Within ML-r2SCAN with HSE06's shift, Te0.79Nb0.21O2.105 glass (remark: a learned potential made the glass; this method failed a lab check) is found to have an optical constant n at 633 nm of 2.208.

Within ML-DFT (r2SCAN), Cs2KAsF6 (space group No. 225) is found to have an energy spacing of the two uppermost valence bands of 2.281 eV.